Crystal; Symmetry; Theory; Result
SeF4; P212121; ML-r²SCAN; electronic permittivity by r2SCAN 2.42
SnAg2ZnF8; P-1; ML-r2SCAN and HSE06; electronic permittivity 2.39
ZrU2O4Cl8; P-1; ML-r²SCAN; electronic permittivity by r2SCAN 3.44
Sr3Zn3WO14V2; P321; ML-r²SCAN; electronic permittivity 3.69
Sn4Cu2Cl3F9; C2/c; ML-HSE06; electronic permittivity 3.41
SnNa4Sb2F14; P-1; ML-r²SCAN; electronic permittivity 2.26
Cr3Al2O12; Pbcn; ML-HSE06; electronic permittivity 3.26
FeMnTi2O6; P-421m; ML-HSE06; electronic permittivity 5.37
C4H6O3N2; P212121; ML-r²SCAN; electronic permittivity 2.56
ScBiO3; Pna21; ML-r²SCAN; electronic permittivity 5.39
Hg3Ga2V3S12; P4/mmm; ML-HSE06; electronic permittivity 6.89
BaCaZn2Cd2P4; P-1; ML-r²SCAN; electronic permittivity by r2SCAN 10.1
ZrSe2O6; P21; ML-r²SCAN; electronic permittivity 3.43
Mg2ZnS3; Cc; ML-r²SCAN; electronic permittivity 4.26
Ti7Zr5O24; Pc; ML-r²SCAN; electronic permittivity 5.63
YBi3O6; P21/c; ML-r2SCAN+U and HSE06; electronic permittivity 5.51